ML-r2SCAN+rVV10 predicts that a ScN(100)/W$_2$B(001) junction (remark: this method failed a lab check) has a W$_{sep}$ of 2.88 J/m2.
ML-r²SCAN gives WN on InGaAs2(001) an interface energy E$_{int}$ of -0.84 J/m2.
ML-r2SCAN+rVV10 gives Sr$_2$CdSb$_2$ [Cmc2$_1$] (remark: without LO-TO splitting) a top zone-centre optical mode of 167 1/cm.
ML-r²SCAN gives La$_3$CuZrSe$_7$(10$\bar{1}$1) [P6$_3$] a γ$_{surf}$ of 0.62 J/m2.
ML-HSE06 gives CsEuAsTe$_3$ [P2$_1$/c] a predicted VBM–CBM gap of 1.33 eV.
ML-HSE06 gives Cr replacing Sb in Cs$_2$CuSb [Cmcm] (remark: further charges may be stable) an ε(0/−) − E$_v$ of 1.09 eV.
ML-r2SCAN+rVV10 gives a SrMg(110)/cubic C(111) junction, lattice match 3 (remark: this method failed a lab check) a W$_{sep}$ of 3.94 J/m2.
an ML model of a dielectric-dependent hybrid + spin-orbit coupling predicts that the β-Al$_{0.25}$In$_{0.5}$Ga$_{1.25}$O$_3$–β-AlGa$_{0.5}$In$_{0.5}$O$_3$ heterointerface grown on β-Ga$_2$O$_3$($\bar{2}$01) (remark: this method failed a lab check) has a valence band offset E$_v$(β-Al$_{0.25}$In$_{0.5}$Ga$_{1.25}$O$_3$) − E$_v$(β-AlIn$_{0.5}$Ga$_{0.5}$O$_3$) of 0.15 eV.
ML-HSE06 with spin-orbit coupling where it matters, over all directions predicts that BaCaC2O6 [P4/mmm] has a conduction-band effective mass of 0.90 m_e.
ML-r2SCAN on a learned potential's paths gives Si diffusion via vacancies in MoSi$_2$ [P6$_4$22] (path: the easiest) a migration energy ΔE$_m$ of 0.43 eV.
ML-r²SCAN gives the interface between InTc and a-ZrO$_2$ (remark: a learned potential made the glass) an unrelaxed W$_{ad}$ of 0.50 J/m2.
ML-r²SCAN predicts that Y6AgTa2 [P63/m] has a predicted VBM–CBM gap of 0.00 eV.